Throughout this document, values are a machine-learned model's estimates of what the named functional would produce, not calculations or measurements. Some random noise has been added.

Checked the surrogate r²SCAN relaxed adhesion energy (work per area to split the interface, minimized over which surface keeps the impurity) for the Ta(110)/rock salt-type NaCl(001) interface after the addition of 0.45 ML of Mn (remark: not checked against measurements) and got 0.82 J/m2.
The value we adopt for the surrogate r²SCAN relaxed separation work of Fe2P-type Pd₂Si(0001) covered first with Al at a coverage of 1.54 ML and then with Tl(0001) (remark: not checked against measurements) is 0.88 J/m2.
Our surrogate r²SCAN estimate of the film-substrate work of separation (including relaxation, with the impurity remaining on the surface where it is more stable) for an interface holding an amount of C equivalent to 0.23 ML between Cu(001) and ZrO2-terminated cubic perovskite-type BaZrO₃(001) (remark: not checked against measurements) is about 0.85 J/m2.
For a system consisting of rhenium diboride-type ReB₂(101̄0) coated with RuAl(110), with a sheet density of 1.3e15 Ti atoms per cm² at the boundary (remark: not checked against measurements), the surrogate r²SCAN separation energy per unit area (after relaxation, impurity kept on the side that minimizes the energy) is 4.9 J/m2.
The relaxed work of separation that surrogate r2SCAN+rVV10 assigns to the Pt₃Sn(111)/fluorite-type CaF₂(111) boundary decorated with 5.6 atoms of H per square nanometre (remark: this method failed a lab check: a work of adhesion's change between two substrates) is about 0.6 J/m2.
For a system consisting of the Ni(111)/Si₃N₄(0001) (α-silicon nitride type) junction incorporating 3.9 atoms of Cl per square nanometre (remark: this method failed its lab check), the surrogate r2SCAN+rVV10 relaxed adhesion energy (work per area to split the interface, minimized over which surface keeps the impurity) is 0.6 J/m2.
Using surrogate r²SCAN, we find that the film-substrate work of separation (including relaxation, with the impurity remaining on the surface where it is more stable) for Os(0001) bonded to C-terminated tungsten carbide-type WC(0001) with 0.31 ML of C in between (remark: not checked against measurements) is 3.7 J/m2.
The surrogate r²SCAN data give the film-substrate work of separation (including relaxation, with the impurity remaining on the surface where it is more stable) for the Mo(110)/aluminium diboride-type ScB₂(101̄1) boundary decorated with Cl at a dose of 4.8e14 cm^-2 (remark: not checked against measurements) as 0.11 J/m2.
The relaxed work of separation (cost per unit area of detaching the film, with the impurity on the more favourable face) for the Ir(111)/ruthenium diboride-type RuB₂(110) junction incorporating F impurities at 7.6e14 cm⁻² (remark: this method has passed no lab check, and failed one on pairs that react), according to surrogate r2SCAN+rVV10, is about 0.4 J/m2.
